Surrogate-model predictions

* Pt2Te3(0001)/Fe(100): surrogate r2SCAN+rVV10 work of separation 1.72 J/m²
* NbIr3(110)/Ca3WO6(001): surrogate r2SCAN+rVV10 (remark: this method failed a lab check: work of separation) work of separation 2.16 J/m²